{"formula": "NiPt5Bi", "sg": "P4/mmm, tetragonal", "xc": "ML-r²SCAN", "free-carrier plasma frequency [eV]": 4.23}
{"formula": "SrIr6In6", "sg": "Immm, orthorhombic", "xc": "ML-r²SCAN", "ρ(300 K) [micro-ohm cm]": 39.5}